Estimated by a model fitted to DFT

beta-Si3N4, Si on N's site next to interstitial Cr; ML-estimated HSE06 (remark: shallow levels aren't counted); location of ε(+2/+1) above the valence band edge: 2.03 eV
monoclinic HfO2 [P21/c], interstitial Co paired with interstitial F; estimated HSE06 (remark: shallow levels aren't counted); transition level above valence band (+2/+1): 1.65 eV
monoclinic ZrO2, complex of Be replacing a Zr atom and Li substituting for Zr; estimated HSE06 (remark: shallow levels aren't counted); depth of the -3/-5 level below the CBM: 2.78 eV
wurtzite GaN [P63mc], substitutional iodine on the nitrogen sublattice paired with an extra, interstitial chromium atom; ML-predicted HSE06 (remark: shallow levels aren't counted); +3/+2 thermodynamic level (from VBM): 1.49 eV